At the ML-DFT (r2SCAN) level, PdGeIrO6 (P-31c) shows a spin polarization at the Fermi level of -72 %.

According to ML-DFT (r2SCAN), Ca4TiAs4 (P-43n, #218) has an average longitudinal optical (LO) phonon energy of 27.8 meV.